Approximate values: calculated results with some random noise added.

With exchange and correlation described by approximate r2SCAN with HSE06 band edges, the electron Schottky barrier for the GaSb(100)/Cu interface (remark: this method failed a lab check: a barrier's change between two contacts on one III–V crystal; this method failed a lab check: a barrier's change between two nitrides or other such compounds on Si or Ge) is about 0.18 eV.
Modelling C on S's site next to W on Mo's site in 2H-MoS2 (P63/mmc) with approximate DFT-HSE06, one finds that the association energy for neutral pair from neutral constituents (energy cost of separating the pair) is 0.02 eV.
For the C_Ge defect at film site 3 of Ge/a-Ni0.50Ge0.50 interface sample 1 (coordination environment: 1 Ni, 3 Ge), the ΔSBH for electrons expected from approximate r2SCAN (VASP, relaxed) is -0.01 eV.
Property: energy change on moving the impurity from bulk silicon to the interface; system: H (interstitial) at the boundary between the Si0.5Ge0.5 layer and the underlying Si(110) (incorporated dose: 1.19x10^14 at/cm2) (remark: the alloy is an ordered stand-in); approximate DFT-r2SCAN value: about 0.02 eV.
The table lists the approximate HSE06 + SOC conduction band offset (second layer relative to the first layer) for the interface of Si1−xGex (x = 0.84375) with Si0.8125Ge0.0625Sn0.125 on Si(110) as -0.3 eV.
System: the interface of Ge with InxGa1−xAs (x = 0.25) on Ge(110) (remark: this method failed a lab check: barrier for electrons); functional: approximate HSE06 + SOC; conduction band offset (second layer relative to the first layer): about -0.4 eV.
Method: approximate DFT-r2SCAN; property: ideal work of separation with unrelaxed surfaces; structure: a-HfO2 with a Co metal gate (remark: a learned potential made the glass); value: 1.4 J/m².
Density functional theory with approximate HSE06 + SOC puts the dopant segregation energy referenced to the bulk for substitutional Se on Si site 8 of plane 4, with 4 Si nearest neighbors, in wide sample 7 of an amorphous Ti0.50Si0.50 contact to Si at -0.74 eV.
Going by approximate DFT-r2SCAN, the E(0/-1) - E_VBM for the N_i-C_i associate in diamond cubic silicon (Fd-3m) should be 0.73 eV.
If you need the E(0/-1) - E_VBM for Al on In's site next to Mg on In's site in bixbyite In2O3 (Ia-3), approximate DFT-HSE06 gives about 0.8 eV.
For a system consisting of 6H SiC(0001)B on Pnnm RuAs2(010), the approximate r2SCAN+rVV10 with HSE06 band edges conduction band offset (film relative to the substrate) is about 1.37 eV.
Next is B-doped Au at 500 K, where approximate DFT-r2SCAN puts the segregation energy at the most favorable site at -0.5 eV.
Method: approximate DFT-HSE06; property: metastable E(-1/-2) - E_VBM; structure: the N_O-C_O associate in low quartz (silicon dioxide) (remark: C_O–N_O(-1) has rearranged away from the named sites; C_O–N_O(-1) may not be converged); value: about 7.26 eV.
